Approximate values from a learned model for real and hypothetical materials (not calculations)

[ML-DFT (r2SCAN)] La4N2Se3 [C2/m], (001) face, from the bulk band edges: valence band maximum below the vacuum level = 5.29 eV
[ML-DFT (r2SCAN)] Al2Ba(O2)2 [I-42d]: predicted band gap = 4.62 eV